# Estimates from a network trained on simulations for known or invented materials

formula	theory	remark	work of separation [J/m²]
rhombohedral Ba<sub>2</sub>NF(10-14) grown on orthorhombic GeF<sub>2</sub>(011)	ML-r2SCAN+rVV10	this method failed a lab check	1.31
orthorhombic VB(010) grown on α-Ta(110)	ML-r2SCAN+rVV10	this method failed a lab check	5.31
trigonal Sc<sub>2</sub>C(0001) grown on YGaN<sub>2</sub>(110) (Pmc2<sub>1</sub>) [wurtzite (10-10)], lattice match 2	ML-r2SCAN+rVV10	this method failed a lab check	2.52
tetragonal Si<sub>3</sub>Ge(112) [diamond structure (110)] grown on B1 KF(100)	ML-r2SCAN+rVV10	this method failed a lab check	0.42
Pmc21 AlGaN2(100) [wurtzite (11-20)] on I4mm BaSrTi2O6(100) [perovskite (110)]	ML-r2SCAN+rVV10	this method failed a lab check	2.31
hexagonal MoP(0001) grown on tetragonal Ir<sub>3</sub>Si(110)	ML-r2SCAN+rVV10	this method failed a lab check	6.02
P4/mmm FePt(001) on Pm-3m TbHg(100)	ML-r2SCAN+rVV10	this method failed a lab check	4.28
4H SiC(11-20) grown on tetragonal ZnP<sub>2</sub>(001)	ML-r2SCAN+rVV10	this method failed a lab check	1.50